# Properties predicted by machine learning (not simulated directly)

orthorhombic MgCo<sub>6</sub>Ag<sub>5</sub> (Cmmm, No. 65) / ML-r2SCAN / plasma frequency 5.36 eV
HfCu2Mg3 (P6/mmm) / ML-r2SCAN / plasma frequency 4.30 eV